Surrogate-model predictions

crystal & method & remark & ideal work of separation [J/m^2] \\
\hline
cubic YAg(110) grown on orthorhombic LaYO₃(001) & ML-predicted r2SCAN+rVV10 & this method failed a lab check: work of separation & 1.95 \\